Surrogate-model predictions for possibly hypothetical materials:

[ML-r2SCAN with hybrid band edges] amorphous B0.7Al0.3O1.5 on monolayer MoS2 (remark: a learned potential made the glass; this method failed a lab check): conduction-band offset ΔEc (insulator minus the semiconductor) = 3.16 eV
[ML-r2SCAN with hybrid band edges] amorphous Ga0.6La0.4O1.5 on a GaAs substrate (remark: a learned potential made the glass; this method failed a lab check): conduction-band offset ΔEc (insulator minus the semiconductor) = 1.10 eV
[ML-r2SCAN with hybrid band edges] amorphous Hf0.8Al0.2O1.9 on an InGaAs2 substrate (remark: a learned potential made the glass; this method failed a lab check): conduction-band offset ΔEc (insulator minus the semiconductor) = 2.98 eV
[ML-r2SCAN with hybrid band edges] amorphous Ho0.8Hf0.2O1.6 on a 4H-SiC substrate (remark: a learned potential made the glass; this method failed a lab check; 4f levels left out): conduction-band offset ΔEc (insulator minus the semiconductor) = 0.07 eV
[ML-r2SCAN with hybrid band edges] amorphous La2O3 on a ML WSe2 substrate (remark: a learned potential made the glass; this method failed a lab check): conduction-band offset ΔEc (insulator minus the semiconductor) = 3.08 eV
[ML-r2SCAN with hybrid band edges] amorphous BeO on an InSb substrate (remark: a learned potential made the glass; this method failed a lab check): conduction-band offset ΔEc (insulator minus the semiconductor) = 4.63 eV
[ML-r2SCAN with hybrid band edges] amorphous Si0.9Ca0.1O1.9 on a ML MoS2 substrate (remark: a learned potential made the glass; this method failed a lab check): conduction-band offset ΔEc (insulator minus the semiconductor) = 2.96 eV
[ML-r2SCAN with hybrid band edges] amorphous ErPrO3 on an InAlAs2 substrate (remark: a learned potential made the glass; this method failed a lab check; 4f levels left out): conduction-band offset ΔEc (insulator minus the semiconductor) = 1.67 eV
[ML-r2SCAN with hybrid band edges] amorphous Hf0.8Pr0.2O1.9 on a 4H-SiC substrate (remark: a learned potential made the glass; this method failed a lab check; 4f levels left out): conduction-band offset ΔEc (insulator minus the semiconductor) = 0.73 eV
[ML-r2SCAN with hybrid band edges] amorphous Hf0.8Al0.2S1.9 on a 4H-SiC substrate (remark: a learned potential made the glass; this method failed a lab check): conduction-band offset ΔEc (insulator minus the semiconductor) = 0.33 eV
[ML-r2SCAN with hybrid band edges] amorphous Nb0.7Zr0.3O2.01N0.22 on a ML MoTe2 substrate (remark: a learned potential made the glass; this method failed a lab check): conduction-band offset ΔEc (insulator minus the semiconductor) = -0.09 eV
[ML-r2SCAN with hybrid band edges] amorphous Si0.9Ho0.1O1.95 on a ML MoTe2 substrate (remark: a learned potential made the glass; this method failed a lab check; 4f levels left out): conduction-band offset ΔEc (insulator minus the semiconductor) = 2.23 eV
[ML-r2SCAN with hybrid band edges] amorphous GaO1.09N0.27 on an AlGaAs2 substrate (remark: a learned potential made the glass; this method failed a lab check): conduction-band offset ΔEc (insulator minus the semiconductor) = -0.89 eV
[ML-r2SCAN with hybrid band edges] amorphous Lu2O3 on a Si substrate (remark: a learned potential made the glass; this method failed a lab check): conduction-band offset ΔEc (insulator minus the semiconductor) = 1.61 eV
[ML-r2SCAN with hybrid band edges] amorphous AlN on a ML MoSe2 substrate (remark: a learned potential made the glass; this method failed a lab check): conduction-band offset ΔEc (insulator minus the semiconductor) = 1.19 eV
[ML-r2SCAN with hybrid band edges] amorphous Si0.6As0.4O2.2 on a ML WS2 substrate (remark: a learned potential made the glass; this method failed a lab check): conduction-band offset ΔEc (insulator minus the semiconductor) = 1.48 eV
[ML-r2SCAN with hybrid band edges] amorphous Si0.8Al0.2O1.9 on a ML MoS2 substrate (remark: a learned potential made the glass; this method failed a lab check): conduction-band offset ΔEc (insulator minus the semiconductor) = 2.96 eV
[ML-r2SCAN with hybrid band edges] amorphous Ga0.9Sc0.1O1.5 on a 4H-SiC substrate (remark: a learned potential made the glass; this method failed a lab check): conduction-band offset ΔEc (insulator minus the semiconductor) = -0.82 eV
[ML-r2SCAN with hybrid band edges] amorphous Ca2Dy2O5 on a ML WS2 substrate (remark: a learned potential made the glass; this method failed a lab check; 4f levels left out): conduction-band offset ΔEc (insulator minus the semiconductor) = 2.98 eV
[ML-r2SCAN with hybrid band edges] amorphous Ti0.9Nb0.1O1.25N0.53 on a 4H-SiC substrate (remark: a learned potential made the glass; this method failed a lab check): conduction-band offset ΔEc (insulator minus the semiconductor) = -0.85 eV
[ML-r2SCAN with hybrid band edges] amorphous Fe0.6Ca0.4O1.11N0.12 on a GaN substrate (remark: a learned potential made the glass; this method failed a lab check): conduction-band offset ΔEc (insulator minus the semiconductor) = 1.29 eV
[ML-r2SCAN with hybrid band edges] amorphous Nb0.7Hf0.3O2.35 on a ML MoS2 substrate (remark: a learned potential made the glass; this method failed a lab check): conduction-band offset ΔEc (insulator minus the semiconductor) = 0.71 eV
[ML-r2SCAN with hybrid band edges] amorphous Fe0.6Ti0.4O1.46N0.16 on a 4H-SiC substrate (remark: a learned potential made the glass; this method failed a lab check): conduction-band offset ΔEc (insulator minus the semiconductor) = -0.26 eV
[ML-r2SCAN with hybrid band edges] amorphous Mg2In2O5 on a ML WS2 substrate (remark: a learned potential made the glass; this method failed a lab check): conduction-band offset ΔEc (insulator minus the semiconductor) = 0.26 eV
[ML-r2SCAN with hybrid band edges] amorphous Hf0.6P0.4O2.2 on a 4H-SiC substrate (remark: a learned potential made the glass; this method failed a lab check): conduction-band offset ΔEc (insulator minus the semiconductor) = 2.17 eV
[ML-r2SCAN with hybrid band edges] amorphous Be0.5Ti0.5O0.91N0.39 on GaN (remark: a learned potential made the glass; this method failed a lab check): conduction-band offset ΔEc (insulator minus the semiconductor) = 0.45 eV
[ML-r2SCAN with hybrid band edges] amorphous HfO2 on a ML WSe2 substrate (remark: a learned potential made the glass; this method failed a lab check): conduction-band offset ΔEc (insulator minus the semiconductor) = 1.53 eV
[ML-r2SCAN with hybrid band edges] amorphous La0.8Y0.2O1.5 on a SiGe substrate (remark: a learned potential made the glass; this method failed a lab check): conduction-band offset ΔEc (insulator minus the semiconductor) = 2.15 eV
[ML-r2SCAN with hybrid band edges] amorphous HfMgO3 on monolayer MoSe2 (remark: a learned potential made the glass; this method failed a lab check): conduction-band offset ΔEc (insulator minus the semiconductor) = 2.58 eV
[ML-r2SCAN with hybrid band edges] amorphous Zr0.6Sc0.4O1.8 on a Ga2AsP substrate (remark: a learned potential made the glass; this method failed a lab check): conduction-band offset ΔEc (insulator minus the semiconductor) = 1.27 eV
[ML-r2SCAN with hybrid band edges] amorphous Ta0.7Dy0.3O2.2 on SiGe (remark: a learned potential made the glass; this method failed a lab check; 4f levels left out): conduction-band offset ΔEc (insulator minus the semiconductor) = 1.34 eV